Ni3Pd2 (R-3m) / ML-r²SCAN / predicted electronic band gap 0.00 eV
Rb3CeLa3Se8 (R-3m) / ML-r2SCAN+rVV10 / predicted electronic band gap 1.22 eV